Output of a DFT surrogate for real and hypothetical materials (not first-principles results):

With ML-HSE06, we obtain for Ce2SnS5 (space group P3_112, trigonal) a predicted band gap of 1.20 eV.

Calculations on KCaAuF6 (space group P2_1/c, monoclinic) with ML-HSE06 yield a predicted band gap of 4.50 eV.